Machine-learning estimates, not calculations

formula, case, theory, E_bind (positive if bound) for EF = Ev + Eg/2 [eV]
zinc-blende carborundum, complex formed by tin incorporated on the carbon sublattice and sulfur incorporated on the carbon sublattice (Sn(C)–S(C)), ML-predicted HSE06, -0.12